# Learned estimates of DFT results for known or invented materials (not first-principles results)

MgCdHf2P4 in I-4, Hf_Mg center, at the defect's most favorable μ limit by ML-r2SCAN with HSE06 band edges (remark: further charges may be stable) → defect formation energy with E_F halfway between the VBM and CBM 1.22 eV
SiC in R3m, Co_Si center by an ML model of the study of a defect (r2SCAN, against HSE06's band edges) (remark: further charges may be stable) → energy of formation of the defect with the Fermi energy at the gap centre, in the growth limit that favours it 3.82 eV